Crystal, Method, Remark, Material density [g/cc]
glassy GeTiWOx (Ge:Ti:W = 63:30:7), ML-r2SCAN+rVV10, a learned potential made the glass, 3.88
glassy zirconium titanium oxide (Zr₀.₅₂Ti₀.₄₈O₂), ML-r2SCAN+rVV10, a learned potential made the glass, 4.80
"glassy Si-B-O-N (cation ratio Si:B = 83:17, N/(N+O) = 0.53)", ML-r2SCAN+rVV10, a learned potential made the glass, 2.61
amorphous Hf57Ga24In19 oxide, ML-r2SCAN+rVV10, a learned potential made the glass, 8.08
amorphous Si79Fe13Te8 oxide, ML-r2SCAN+rVV10, a learned potential made the glass, 2.73
glassy SiMgGeOx (Si:Mg:Ge = 48:31:21), ML-r2SCAN+rVV10, a learned potential made the glass, 3.00
"glassy B-Al-O-N (cation ratio B:Al = 93:7, N/(N+O) = 0.24)", ML-r2SCAN+rVV10, a learned potential made the glass, 2.05
glassy SnGaZnGeOx (Sn:Ga:Zn:Ge = 38:24:23:15), ML-r2SCAN+rVV10, a learned potential made the glass, 5.80
amorphous Nb86Al14 oxynitride with 50% N, ML-r2SCAN+rVV10, a learned potential made the glass, 4.90
glassy SrGaOx (Sr:Ga = 72:28), ML-r2SCAN+rVV10, a learned potential made the glass, 4.65
glassy PSiYOx (P:Si:Y = 48:40:12), ML-r2SCAN+rVV10, a learned potential made the glass, 2.68
amorphous Ba49Nb30Ga12Ge9 oxide, ML-r2SCAN+rVV10, a learned potential made the glass, 5.02
"melt-quenched amorphous Ni–Fe–Ta (85 at.% Ni, 11 at.% Fe and 4 at.% Ta)", ML-r2SCAN, a learned potential made the glass, 9.45
"glassy Ge–Sb–Se–S (54 at.% Ge, 11 at.% Sb, 8 at.% Se and 27 at.% S)", ML-r2SCAN+rVV10, a learned potential made the glass, 4.52
glassy SiPWOx (Si:P:W = 67:24:9), ML-r2SCAN+rVV10, a learned potential made the glass, 2.72
glassy niobium tin oxide (Sn/(Nb+Sn) = 0.23), ML-r2SCAN+rVV10, a learned potential made the glass, 4.66
glassy SiSrNaOx (Si:Sr:Na = 71:26:3), ML-r2SCAN+rVV10, a learned potential made the glass, 2.96
"melt-quenched amorphous Fe–Co–B–P (44 at.% Fe, 24 at.% Co, 7 at.% B and 25 at.% P)", ML-r2SCAN, a learned potential made the glass, 7.08
amorphous Si65Al19Zr16 oxynitride with 22% N, ML-r2SCAN+rVV10, a learned potential made the glass, 3.09
"glassy Te-Al-Hf-O-N (cation ratio Te:Al:Hf = 45:31:24, N/(N+O) = 0.65)", ML-r2SCAN+rVV10, a learned potential made the glass, 6.05
"melt-quenched amorphous Fe–B–P (70 at.% Fe, 28 at.% B and 2 at.% P)", ML-r2SCAN, a learned potential made the glass, 7.13
amorphous Fe56Al44 oxide, ML-r2SCAN+rVV10, a learned potential made the glass, 4.26
amorphous Si60Zn21Zr14Al5 oxide, ML-r2SCAN+rVV10, a learned potential made the glass, 3.18
"melt-quenched amorphous Co–Zr–B (68 at.% Co, 10 at.% Zr and 22 at.% B)", ML-r2SCAN, a learned potential made the glass, 8.02